{"compound": "SrCu₁₆Be₇Sn₇SiSe₃₂", "space_group": "P-42m, no. 111", "method": "ML-hybrid DFT (HSE06)", "estimated band gap Eg [eV]": 0.78}